Values estimated by a neural network for materials that may not exist:

crystal; space group; system; theory; remark; result
Sc6Cr9Ni4Pd9; No. 71; -; ML-r²SCAN; -; estimated band gap 0.00 eV
Ag2Al2Te3S; No. 5; F on the Te site, growth conditions most conducive to defect formation; ML-r2SCAN+rVV10 with HSE06 band edges; further charges may be stable; formation energy with Fermi level in mid gap 2.15 eV
ZnTiO3(0001)/AlF3(01-12) interface, fit 3; -; -; ML-r2SCAN+rVV10 with HSE06 band edges; -; valence offset (film less substrate) 5.49 eV
Zn2CaO3; Fddd; -; ML-r²SCAN; -; energy of formation -2.06 eV per atom
ZnCuPd7Au5; No. 160; -; ML-r²SCAN; -; bulk modulus 168 GPa
melt-quenched amorphous Co0.77B0.18Sc0.05; -; -; ML-r²SCAN; "a learned potential made the glass; the modulus is about 15% above a fully relaxed glass's"; Young's modulus 164 GPa
CsYZnCl6; No. 111; -; ML-HSE; -; estimated band gap 5.92 eV
glassy Sn0.85Ta0.15O2.08; -; -; ML-r²SCAN; a learned potential made the glass; static dielectric constant 15.3